Approximate values from a learned model for possibly hypothetical materials (not simulated directly)

VCu₂AgSe₄ (P4̄2m, tetragonal) by ML-DFT (r2SCAN) => optical dielectric constant calculated with r2SCAN 7.07
In₀.₅₆₂₅Al₀.₁₈₇₅Ga₀.₂₅Sb/In₀.₆₂₅Al₀.₃₇₅Sb interface (substrate: InAs₀.₅Sb₀.₅(001)) by ML-HSE06 with spin–orbit coupling (remark: this method failed a lab check) => ΔEv (first layer relative to the second layer) 0.06 eV